Estimates for ideal, clean interfaces

Compound & Theory & Remark & Work of separation [J/m²] \\
\hline
Pa-3 PdAs2(100) on Fm-3m SnF3(100) & estimated r2SCAN+rVV10 & this method failed a lab check: work of separation & 0.5 \\
molybdenum(111) [Im$\bar{3}$m]/silicon nitride (10$\bar{1}$0) [P6$_{3}$/m] stack & estimated r2SCAN+rVV10 & this method failed a lab check: work of separation & 3.1 \\
Fd-3m MgCu2(100) on I-42d SiO2(100) & estimated r2SCAN+rVV10 & this method failed a lab check: work of separation & 2.2 \\
Ir$_{3}$Si(110) [I4/mcm]/thallium monoselenide (100) [I4/mcm] stack & estimated r2SCAN+rVV10 & this method failed a lab check: work of separation & 2.6 \\
P4/nmm NdOBr(001) on P4/nmm BiOCl(001) & estimated r2SCAN+rVV10 & - & 0.5 \\
tungsten trioxide (001) [P4/nmm]/copper vanadium selenide (100) [P$\bar{4}$3m] stack & estimated r2SCAN+rVV10 & - & 0.5 \\
Fd-3m SrPd2(100) on I4/mmm Pa(110) & estimated r2SCAN+rVV10 & - & 3.4 \\
scandium niobate (010) [P2/c]/magnesium orthosilicate (010) [Pnma] stack & estimated r2SCAN+rVV10 & - & 1.8 \\
Fd-3m LaPt2(110) on Fm-3m Pt(110) & estimated r2SCAN+rVV10 & - & 4.4 \\
Cu3Au(111) on ZrC(110) (rock salt structure) & estimated r2SCAN+rVV10 & this method has passed no lab check, and failed one on pairs that react & 3.5 \\
lanthanum(111) on TaN-terminated ε-TaN-structured tantalum nitride (0001) & estimated r2SCAN+rVV10 & this method has passed no lab check, and failed one on pairs that react & 3.4 \\
F-43m NiMnSb(111) on R-3c TeO3(01-12) & estimated r2SCAN+rVV10 & this method failed a lab check: work of separation & 5.4 \\
TiAlN$_{2}$(001) [P4/mmm] [rock salt (100)]/copper(110) [Fm$\bar{3}$m] stack & estimated r2SCAN+rVV10 & - & 2.2 \\
I4/m Nb4N5(001) on Fm-3m TaN(100) & estimated r2SCAN+rVV10 & - & 2.6 \\
nickel disilicide (111) [Fm$\bar{3}$m]/Mg$_{4}$Ta$_{2}$O$_{9}$(0001) [P$\bar{3}$c1] stack & estimated r2SCAN+rVV10 & this method failed a lab check: work of separation & 0.6 \\
MgSe$_{2}$(110) [Pa$\bar{3}$]/silver aluminum selenide (101) [I$\bar{4}$2d] stack & estimated r2SCAN+rVV10 & - & 0.8 \\
molybdenum diphosphide (021) [Cmc2$_{1}$]/NbGa$_{3}$(001) [I4/mmm] stack & estimated r2SCAN+rVV10 & - & 2.7 \\
Pnma Cr3C(011) on Fd-3m HfMo2(100) & estimated r2SCAN+rVV10 & - & 5.1 \\
titanium trialuminide (001) [I4/mmm]/lithium fluoride (100) [Fm$\bar{3}$m] stack & estimated r2SCAN+rVV10 & this method failed a lab check: work of separation & 0.7 \\
platinum monogermanide (101) [Pnma]/VTc(111) [Pm$\bar{3}$m] stack & estimated r2SCAN+rVV10 & - & 4.4 \\
scandium trialuminide (110) [Pm$\bar{3}$m]/MgCu$_{2}$(110) [Fd$\bar{3}$m] stack & estimated r2SCAN+rVV10 & - & 3.2 \\
aluminum(111) [Fm$\bar{3}$m]/platinum silicide (101) [Pnma] stack & estimated r2SCAN+rVV10 & - & 2.6 \\
ZrRh$_{3}$(100) [Pm$\bar{3}$m]/zinc selenide (100) [F$\bar{4}$3m] stack & estimated r2SCAN+rVV10 & this method failed a lab check: work of separation & 2.5 \\
Ta$_{6}$S(10$\bar{1}$) [C2/c]/indium tantalate (110) [P2/c] stack & estimated r2SCAN+rVV10 & this method failed a lab check: work of separation & 2.3 \\